Rough figures, taken from calculations and perturbed at random

approximate HSE06 predicts that C on O's site next to interstitial K in α-quartz SiO2 has a binding energy associated with C_O(-2) + K_i(+1) → C_O–K_i(-1) of 3.27 eV.
approximate HSE06 gives a complex of the Hf-on-Ga substitution and Sn on the Ga sublattice at nearest-neighbour separation in beta-Ga2O3 a E_B (neutral) of -0.59 eV.
approximate HSE06 predicts that a nearest-neighbor pair of a H atom at an interstitial site and a vacant O site in Hf0.5Zr0.5O2 in hafnia's polar orthorhombic form, with Hf and Zr in alternate (001) planes has an energy released by the reaction v_O(0) + H_i(-1) → v_O–H_i(-1) of 0.83 eV.
approximate HSE06 predicts that Ga occupying one Ge site in the first coordination shell of S on the Ge sublattice in germanium has a binding energy for all-neutral constituents of 0.72 eV.
approximate HSE06 gives the Ga_Si substitutional defect immediately neighbouring one Ge atom in place of a host Si atom in 4H-SiC a Fermi-level-dependent binding energy at the valence band's top of -0.03 eV.
approximate HSE06 predicts that substitutional Al on the Hf sublattice paired with a N_O substitution in polar orthorhombic HfO2 has an energy lowering upon pairing, Al_Hf(0) + N_O(+3) → Al_Hf–N_O(+3) of 2.88 eV.
approximate HSE06 gives F in place of one O atom next to a vacancy on the O site in monoclinic ZrO2 [P21/c] a complex binding energy, F_O(+1) + v_O(-1) → F_O–v_O(0) of 0.46 eV.
approximate HSE06 predicts that carbon on the nitrogen site paired with lithium substituting for aluminum in wurtzite AlN (remark: C_N–Li_Al(+3) can rearrange into a lower defect; C_N–Li_Al can rearrange into a lower defect) has a fixed-charge binding energy (q = +3) of 5.14 eV.
approximate HSE06 predicts that a complex of Si at a N site and an O interstitial in β-Si3N4 (remark: Si_N–O_i can rearrange into a lower defect; the host may rearrange around O_i(-2)) has a binding energy of the pair in charge state -3 of 0.21 eV.
approximate HSE06 predicts that Hf on the Al sublattice and N at a site normally held by O on neighbouring sites in theta-Al2O3 (remark: the host may rearrange around Hf_Al–N_O(+3)) has a charge-conserving binding energy for Hf_Al(+1) + N_O(+2) → Hf_Al–N_O(+3) of -0.93 eV.
approximate HSE06 predicts that a single B atom replacing Si immediately neighbouring the O-on-N substitution in Si2N2O [Cmc21] has a binding energy (positive if they attract) (between neutral defects) of 5.55 eV.
approximate HSE06 gives a Be_C substitution beside substitutional B on the C sublattice in C [Fd-3m] a reaction energy gain for B_C(-1) + Be_C(0) → B_C–Be_C(-1) of 1.29 eV.
approximate HSE06 predicts that antimony replacing a silicon atom paired with tellurium on the silicon site in Si-I has a fixed-charge binding energy for Sb_Si(+1) + Te_Si(+2) → Sb_Si–Te_Si(+3) of -1.08 eV.